Predictions of a model fitted to DFT for possibly hypothetical materials (not first-principles results)

When orthorhombic Sr₄SiS₂ (space group Pnma) is calculated with ML-r2SCAN, the theoretical density is 3.4 g/cm^3. We ran ML-r²SCAN+rVV10 on triclinic Cd₄Mn₄Mg₂Te₅Se₅ (space group P1) and found that its theoretical density is 4.9 g/cm^3. When monoclinic Ba₆SbTe₅ (space group C2/m) is calculated with ML-r²SCAN+rVV10, the theoretical density is 5.1 g/cm^3. We ran ML-r2SCAN on MnPt5Zn (space group P4/mmm) and found that its theoretical density is 17 g/cm^3.